Estimated by a model fitted to DFT

{"formula": "Im-3m Ta(110) on R-3m RbSmSe2(0001)", "xc": "ML-predicted r2SCAN+rVV10", "remark": "this method failed a lab check: work of separation", "W_sep [J/m^2]": 0.33}
{"formula": "Pm-3m Ca3PN(100) on Pnma Ca2Ge(100)", "xc": "ML-predicted r2SCAN+rVV10", "W_sep [J/m^2]": 1.42}
{"formula": "film of Co2Si(101) on Tb(10-10)", "xc": "ML-predicted r2SCAN+rVV10", "W_sep [J/m^2]": 3.95}
{"formula": "film of Hf3Te2(001) on ZnCl2(100)", "xc": "ML-predicted r2SCAN+rVV10", "remark": "this method failed a lab check: work of separation", "W_sep [J/m^2]": 0.3}
{"formula": "film of cubic ZrO2(110) on AlAsO4(01-12)", "xc": "ML-predicted r2SCAN+rVV10", "W_sep [J/m^2]": 1.79}
{"formula": "P63/mmc Ti2InN(0001) on C2/m Nb6C5(110)", "xc": "ML-predicted r2SCAN+rVV10", "W_sep [J/m^2]": 4.26}
{"formula": "film of HgIn(10-14) on TiB(001)", "xc": "ML-predicted r2SCAN+rVV10", "W_sep [J/m^2]": 2.43}
{"formula": "film of ScRh3(100) on Pd4Se(110)", "xc": "ML-predicted r2SCAN+rVV10", "W_sep [J/m^2]": 3.65}
{"formula": "P-3m1 Nd2O2Se(0001) on I-42d AgGaSe2(110)", "xc": "ML-predicted r2SCAN+rVV10", "W_sep [J/m^2]": 0.55}
{"formula": "P4/mmm FePd(101) on Pnma BaCu2Se2(001)", "xc": "ML-predicted r2SCAN+rVV10", "remark": "this method failed a lab check: work of separation", "W_sep [J/m^2]": 2.14}
{"formula": "C2/c LaNbO4(110) on Pbca ZnSb(001)", "xc": "ML-predicted r2SCAN+rVV10", "W_sep [J/m^2]": 0.4}
{"formula": "film of Zr5Te4(110) on ZrTe3(001)", "xc": "ML-predicted r2SCAN+rVV10", "W_sep [J/m^2]": 0.78}